Machine-learning estimates, not calculations

α-Al2O3, nearest-neighbor pair of a Sn atom occupying an Al site and a Ge atom occupying an Al site; ML-estimated HSE06; binding energy (positive if they attract) (between neutral defects) 1.45 eV
4H-SiC, O on C's site next to Sn on C's site; ML-HSE06 (remark: shallow levels aren't counted); transition level above valence band (+2/0) 1.84 eV
InGaZnO4 [P2/m], Y_Ga substitutional defect directly beside an extra Li atom between lattice sites, an ordered alloy; ML-predicted HSE06; pair binding energy at total charge +1 0.11 eV
wurtzite GaN [P63mc], complex of the Zr_Ga substitutional defect and Hf at a site normally held by Ga at nearest-neighbour separation; ML-estimated HSE06; defect-pair binding energy for Hf_Ga(+1) + Zr_Ga(+1) + e⁻ → Hf_Ga–Zr_Ga(+1) -0.19 eV
bixbyite Y2O3, one C atom in place of a host O atom and a single P atom replacing Y on neighbouring sites; ML-estimated HSE06 (remark: shallow levels aren't counted); +2/0 charge-state transition energy above the VBM 3.02 eV
fluorite CaF2, complex of one Ti atom in place of a host Ca atom and a single Ta atom replacing Ca at nearest-neighbour separation; ML-estimated HSE06 (remark: shallow levels aren't counted); ε(+1/0) − E_V 7.8 eV
monoclinic HfO2 [P21/c], 1NN complex of Fe substituting for Hf with F at an interstitial site; ML-estimated HSE06; binding energy, neutral complex from neutral partners 0.64 eV
HfZrO4 [Pc], nearest-neighbour pair of interstitial Cr and a single Ta atom replacing Zr, an ordered alloy; ML-estimated HSE06 (remark: shallow levels aren't counted); +4/+3 level relative to the VBM 1.9 eV
α-quartz SiO2, C_i interstitial paired with an extra, interstitial sodium atom; estimated HSE06 (remark: shallow levels aren't counted); ε(0/-1) − E_V 4.47 eV
BN, +2 state of Co_int, hexagonal; estimated r2SCAN; diffusion barrier 0.37 eV
La2O3 [P-3m1], +1 state of the As_O-V_O pair, hexagonal; ML-r2SCAN; energy barrier for diffusion (excluding formation) 1.91 eV
cuprite Cu2O, interstitial C next to interstitial Na; ML-HSE06; neutral complex dissociation energy 1.74 eV
zinc-blende GaAs, substitutional yttrium on the gallium sublattice beside a fluorine atom occupying an arsenic site; estimated HSE06 (remark: shallow levels aren't counted); transition level for +1/0 relative to the VBM 0.63 eV
zinc-blende AlAs, Al monovacancy next to N occupying one As site; ML-HSE06 (remark: shallow levels aren't counted); -2/-3 transition level relative to the CBM (downward) 0.66 eV
β-Si3N4, vacancy left by a missing N atom adjacent to substitutional La on the Si site; ML-estimated HSE06; binding energy (positive if they attract) (La_Si(-1) + v_N(+1) → La_Si–v_N(0)) 3.35 eV
diamond, 1NN complex of Zn on the C sublattice with an interstitial H atom; surrogate HSE06 (remark: shallow levels aren't counted); ε(0/-1) referenced to the valence band edge 1.52 eV